Estimated by a model fitted to DFT

crystal, space group, system, theory, migration barrier [eV]
monoclinic ZrO2, "P2_1/c, monoclinic", "diffusion of interstitial molybdenum, q = +6", ML-r²SCAN, 2.25
β-Ga2O3, "C2/m, monoclinic", "diffusion of interstitial tin, q = 0", ML-estimated r²SCAN, 0.58